Formula, Space group, Functional, Distance to the next valence band [eV]
Ba3GaSb3, "Cmce, #64", ML-r2SCAN+rVV10, 0.007
Na2GdInCl6, "P-4, #81", ML-r2SCAN+rVV10, 0.894
Na7O2BrF2, "I4/mmm, #139", ML-r²SCAN, 0.000
C11H14ClNO2, "P2_1, #4", ML-r2SCAN+rVV10, 0.000
YbMgNiO4, "P-1, #2", ML-r²SCAN, 0.089
Cs2Fr2ZnGa2, "R-3m, #166", ML-r2SCAN+rVV10, 0.354
B2S3, "Cm, #8", ML-r2SCAN+rVV10, 0.714
PtSeO3, "Pm, #6", ML-r2SCAN+rVV10, 0.562
Sr3SeS4I2, "Amm2, #38", ML-r²SCAN, 0.146
Ba4SiP4, "P4_2/nmc, #137", ML-r2SCAN+rVV10, 0.001
CsDyPa3Tl2F21, "C2/m, #12", ML-r²SCAN, 0.137
C11H13F3O7, "P2_1, #4", ML-r2SCAN+rVV10, 0.000
ScSeO4, "Pc, #7", ML-r²SCAN, 0.004
Ba8Al3Bi9W6S32, Cmc21, ML-r²SCAN, 0.000
K4UO2(CO3)3, Cc, ML-r²SCAN, 0.001
C8H5Sr4NaO4, "P-1, #2", ML-r2SCAN+rVV10, 0.013
H19Se17ClO, P-1, ML-r2SCAN+rVV10, 0.020
KAgZnBr4, "P2_1/m, #11", ML-r2SCAN+rVV10, 0.008
C2H12Br6N6Zr, "P-1, #2", ML-r2SCAN+rVV10, 0.015
LiTlPdCl4, Pmmm, ML-r2SCAN+rVV10, 0.144
TaSeO5, P1, ML-r²SCAN, 0.227
NaZrO(AsO4), "C2/c, #15", ML-r²SCAN, 0.096
Cd3Co3As10P, P1, ML-r2SCAN+rVV10, 0.210
BiMgO3, P-1, ML-r²SCAN, 0.363
ordered Rb2Ba0.5Ca0.5Zn2Se4, "Iba2, #45", ML-r2SCAN+rVV10, 0.006
YAs3Se6, "P2_1/m, #11", ML-r2SCAN+rVV10, 0.201
AcBr3, P63/m, ML-r2SCAN+rVV10, 0.002
LiTeBr5, "P6_322, #182", ML-r²SCAN, 0.092
Sr2SeBr2, "P-3m1, #164", ML-r2SCAN+rVV10, 0.006
YFeO2Te, "Cc, #9", ML-r²SCAN, 0.389
C20H12Cd3N14O6, "P-1, #2", ML-r2SCAN+rVV10, 0.013
Cs2TiO2S, "C2/m, #12", ML-r2SCAN+rVV10, 0.070